compound  space group  theory  result
WCr2Pt3  P4/mmm  ML-r2SCAN  plasma frequency 3.94 eV
FrReF8  P4/nmm, tetragonal  ML-r²SCAN+rVV10  formation energy -2.46 eV per atom